Machine-learning estimates for real and hypothetical materials (not simulated directly):

When GaGdO₈P₂ (I4̄m2, tetragonal) (at 300 K) is calculated with ML-r²SCAN, the lattice thermal conductivity is 6.7 W/m-K. We ran ML-r2SCAN+U on Ga₂O₈RuSb (Cmmm, orthorhombic) (at 300 K) and found that its lattice thermal conductivity is 19.6 W/m-K. When La₂O₁₃Se₂Ti₂ (Pna2₁, orthorhombic) (at 300 K) is calculated with ML-r2SCAN+U, the lattice thermal conductivity is 1.80 W/m-K. We ran ML-r2SCAN+rVV10 on Ac2VTe4 (Cm) (at 300 K) and found that its lattice thermal conductivity is 1.18 W/m-K. We ran ML-r²SCAN on AsCu₂HO₅ (Pbca, orthorhombic) (at 300 K) and found that its lattice thermal conductivity is 2.06 W/m-K. We ran ML-r2SCAN+rVV10 on Sr2La2Ag2Te4SO (Cmcm) (at 300 K) and found that its lattice thermal conductivity is 0.99 W/m-K. We ran ML-r²SCAN on As₅Sn₂ (C2/m, monoclinic) (at 300 K) and found that its lattice thermal conductivity is 7.7 W/m-K. We ran ML-r2SCAN+rVV10 on Ag₃Ge₃P₆SiSn (P1̄, triclinic) (at 300 K) and found that its lattice thermal conductivity is 0.95 W/m-K.